Calculated results with some random noise added

At the approximate HSE06 level, interstitial Ni diffusion in HfO2 (space group P21/c) (monoclinic, charge 0) shows an energy barrier for diffusion (excluding formation) (within the (1 0 0) plane) of 1.54 eV.